Sn (100)/Hf-terminated orthorhombic perovskite-structured SrHfO3 (101) by ML-r²SCAN+rVV10 with HSE06 band edges -> electron Schottky barrier 2.40 eV
Mo (110)/monazite-structured LaPO4 (001) by ML-r²SCAN+rVV10 with HSE06 band edges -> electron Schottky barrier 2.83 eV
Rh (111)/scheelite-structured BaWO4 (001) by ML-r²SCAN+rVV10 with HSE06 band edges -> electron Schottky barrier 2.36 eV
Pt (111)/ilmenite-structured MgTiO3 (10−14) by ML-r²SCAN+rVV10 with HSE06 band edges -> electron Schottky barrier 1.90 eV
Zn (0001)/B-type pentoxide-structured Ta2O5 (110) by ML-r²SCAN+rVV10 with HSE06 band edges -> electron Schottky barrier 1.60 eV
Sb (0001)/bismite-structured Bi2O3 (−101) by ML-r²SCAN+rVV10 with HSE06 band edges -> electron Schottky barrier 1.89 eV
Sb (0001)/berlinite-structured AlPO4 (10−12) by ML-r²SCAN+rVV10 with HSE06 band edges -> electron Schottky barrier 2.64 eV
CoAl (110)/trigonal boria-structured B2O3 (01−11) by ML-r²SCAN+rVV10 with HSE06 band edges -> electron Schottky barrier 3.41 eV
Fe (110)/spinel-structured MgAl2O4 (001) by ML-r²SCAN+rVV10 with HSE06 band edges -> electron Schottky barrier 3.01 eV
TiN (001)/Al2O3 (0001) (corundum type) by ML-r²SCAN+rVV10 with HSE06 band edges -> electron Schottky barrier 3.69 eV
Ga (010)/Li-terminated γ-LiAlO2-structured LiAlO2 (101) by ML-r²SCAN+rVV10 with HSE06 band edges -> electron Schottky barrier 2.69 eV
Zn(0001) on CaWO4(112) (scheelite structure) by ML-r²SCAN+rVV10 with HSE06 band edges -> electron Schottky barrier 1.18 eV
RuAl (110)/TiO2-terminated cubic perovskite-structured SrTiO3 (001) by ML-r²SCAN+rVV10 with HSE06 band edges -> electron Schottky barrier 0.33 eV
Zn (0001)/orthorhombic perovskite-structured CaTiO3 (001) by ML-r²SCAN+rVV10 with HSE06 band edges -> electron Schottky barrier 0.25 eV
Pt (001)/ilmenite-structured MgTiO3 (10−14) by ML-r²SCAN+rVV10 with HSE06 band edges -> electron Schottky barrier 1.87 eV
Pt (001)/trigonal boria-structured B2O3 (01−11) by ML-r²SCAN+rVV10 with HSE06 band edges -> electron Schottky barrier 4.12 eV